Fm-3m SnTe(111) on C2/c Nb2O5(100)
functional: ML-r²SCAN+rVV10 with HSE06 band edges
hole barrier from the film into the substrate: 4.27 eV

P63/mmc BaAgSb (10-12) deposited on P-4m2 AlInP2 (100) [zincblende (110)]
functional: ML-r²SCAN+rVV10 with HSE06 band edges
hole barrier from the film into the substrate: 1.25 eV

C2/m SrBi2O4 (100) deposited on P41212 MgAs4 (101)
functional: ML-r²SCAN+rVV10 with HSE06 band edges
hole barrier from the film into the substrate: -1.81 eV

Pa-3 MgTe2 (100) deposited on C2/m Ga2O3 (100)
functional: ML-r²SCAN+rVV10 with HSE06 band edges
hole barrier from the film into the substrate: 2.86 eV